Calculated results with some random noise added

m-HfO2, scandium-lutetium pair (Sc_Hf–Lu_Hf) by approximate hybrid DFT (HSE06) → binding energy (positive if they attract) (between neutral defects) 0.79 eV
monoclinic ZrO2 (P21/c), hydrogen-scandium pair (H_i–Sc_Zr) by approximate hybrid DFT (HSE06) → transition level above valence band (0/-2) 4.19 eV
cubic BAs, boron vacancy (V_B) by approximate hybrid DFT (HSE06) (remark: at or just beyond a band edge in HSE06) → transition level above valence band (+1/0) -0.03 eV
BN (F-43m), C on N's site next to a vacancy of B by approximate hybrid DFT (HSE06) (remark: C_N–v_B can rearrange into a lower defect) → binding energy (positive if they attract) (C_N(-1) + v_B(0) → C_N–v_B(-1)) 0.6 eV
rock salt MgO, titanium-aluminum pair (Ti_Mg–Al_Mg) by approximate hybrid DFT (HSE06) → binding energy (positive if they attract) (Al_Mg(+1) + Ti_Mg(0) + e⁻ → Al_Mg–Ti_Mg(0)) -0.3 eV
sphalerite ZnTe, hydrogen-phosphorus pair (H_i–P_Te) by approximate hybrid DFT (HSE06) → binding energy (positive if they attract) (between neutral defects) 3.1 eV
wurtzite GaN (P63mc), vacancy-mediated oxygen diffusion on the nitrogen sublattice, 2+ charge state by approximate hybrid DFT (HSE06) (remark: The guest and the vacancy have formal charges of one sign, so they may repel, and be kept together only by the definition) → migration barrier (within the (0 0 1) plane) 3.61 eV
fcc Rh (Fm-3m), interstitial helium diffusion by approximate DFT (r2SCAN) → migration barrier (in all three dimensions) 0.42 eV
beta-Ga2O3 (C2/m), F on O's site next to Hf on Ga's site by approximate hybrid DFT (HSE06) → binding energy (positive if they attract) (Fermi level at the host's own trapped hole's level) -0.44 eV
α-Al2O3 (R-3c), C on Al's site next to C on Al's site by approximate hybrid DFT (HSE06) (remark: the host may rearrange around C_Al–C_Al(0); C_Al–C_Al(0) may not be converged) → binding energy (positive if they attract) (between neutral defects) 4.99 eV
HfZrO4 (Pc), interstitial H next to interstitial O, an ordered alloy by approximate hybrid DFT (HSE06) → binding energy (positive if they attract) (Fermi level at the conduction band's bottom) 0.03 eV
4H-SiC, nitrogen-magnesium pair (N_C–Mg_Si) by approximate hybrid DFT (HSE06) → binding energy (positive if they attract) (Fermi level at the valence band's top) 0.92 eV
α-quartz GeO2 (P3121), Hf on Ge's site next to N on O's site by approximate hybrid DFT (HSE06) → transition level above valence band (0/-1) 4.03 eV
wurtzite AlN (P63mc), Ge on Al's site next to a vacancy of Al by approximate hybrid DFT (HSE06) (remark: v_Al can rearrange into a lower defect) → binding energy (positive if they attract) (Fermi level at mid-gap) 1.81 eV
alpha-quartz SiO2 (P3221), Hf on Si's site next to interstitial H by approximate hybrid DFT (HSE06) → binding energy (positive if they attract) (between neutral defects) 0.08 eV
wurtzite BeO, fluorine-boron pair (F_O–B_Be) by approximate hybrid DFT (HSE06) (remark: B_Be–F_O can rearrange into a lower defect) → transition level above valence band (-1/-2) 7.59 eV
hexagonal La2O3 (P-3m1), N on O's site next to Sr on La's site by approximate hybrid DFT (HSE06) (remark: the host may rearrange around N_O–Sr_La(+4); N_O–Sr_La(+4) may not be converged; the host may rearrange around N_O(+5); N_O(+5) may not be converged) → binding energy (positive if they attract) (N_O(+5) + Sr_La(-1) → N_O–Sr_La(+4)) 1.16 eV
rhombohedral LiTaO3 (R3c), interstitial gold diffusion, 3+ charge state by approximate hybrid DFT (HSE06) → migration barrier (in all three dimensions) 1.8 eV
AlAs (F-43m), Ca migration by the vacancy mechanism, zinc-blende, on Al's site, paired with a vacancy of Al, charge -4 by approximate DFT (r2SCAN) (remark: The guest and the vacancy have formal charges of one sign, so they may repel, and be kept together only by the definition; In r2SCAN a form with the empty site further from the guest, or the host further rearranged, lies up to 0.1 eV below the lowest compact form; The r2SCAN search in 216 sites also met a path whose top is at only about 1.5 eV) → migration barrier (in all three dimensions) 1.68 eV
zinc blende GaAs (F-43m), vacancy-tellurium pair (V_As–Te_As) by approximate hybrid DFT (HSE06) (remark: the host may rearrange around Te_As–v_As(0); Te_As–v_As can rearrange into a lower defect; v_As can rearrange into a lower defect) → binding energy (positive if they attract) (Te_As(+1) + v_As(-1) → Te_As–v_As(0)) 0.65 eV
β-Si3N4, hydrogen-magnesium pair (H_i–Mg_Si) by approximate hybrid DFT (HSE06) → transition level below conduction band (0/-1) 4.97 eV
2H-WS2 (P63/mmc), Cl on S's site next to interstitial H by approximate hybrid DFT (HSE06) → binding energy (positive if they attract) (between neutral defects) 0.28 eV